Estimates from a network trained on simulations for real and hypothetical materials.

Mg2Pd2Sn (C2/c) by ML-r2SCAN meta-GGA → interband ε2 at 1.5 eV 20
BaV2AsPO11 (R-3m) by ML-r2SCAN meta-GGA → hole effective mass in the ab plane 2.2 m_e